Approximate values from a learned model for known or invented materials (not first-principles results).

We ran an ML model of a dielectric-dependent hybrid with spin–orbit coupling on the Ba$_{0.5}$Pb$_{0.5}$Hf$_{0.25}$Ti$_{0.75}$O$_{3}$/KTaO$_{3}$ heterojunction on a (001) Ba$_{0.5}$Ca$_{0.5}$HfO$_{3}$ substrate (remark: this method failed a lab check) and found that its valence band offset E$_{v}$(Ba$_{0.5}$Pb$_{0.5}$Hf$_{0.25}$Ti$_{0.75}$O$_{3}$) − E$_{v}$(KTaO$_{3}$) is 0.49 eV.